Rough figures, taken from calculations and perturbed at random

We ran approximate HSE06 on Li on the Al sublattice as a nearest neighbour of one Li atom in place of a host Al atom in wurtzite AlN (remark: Li_Al–Li_Al can rearrange into a lower defect) and found that its E_C − ε(-1/-2) is 3.87 eV.

When a vacant O site next to a V_O vacancy in ZrSiO4 (space group I41/amd) is calculated with approximate HSE06, the charge transition level (-2/-3) below the conduction band minimum is 0.81 eV.

When a vacant calcium site in fluorite CaF2 is calculated with approximate HSE06, the ε(-1/-2) measured down from the conduction band edge is 7.47 eV.

We ran approximate HSE06 on one Si atom in place of a host Al atom and the V_La defect side by side in rhombohedral LaAlO3 (remark: the host may rearrange around Si_Al–v_La(+2); a lower state of Si_Al–v_La(+2) may be missing; the host may rearrange around Si_Al–v_La(+1)) and found that its E_C − ε(+2/+1) is 4.67 eV.